amorphous Zr72La28 oxynitride with 50% N
functional: ML-r2SCAN+rVV10
remark: a learned potential made the glass
modulus of elasticity in tension: 117 GPa

YRh₅/GaP(110)
functional: ML-r2SCAN
interfacial energy per unit area (γ_int): -1.1 J m⁻²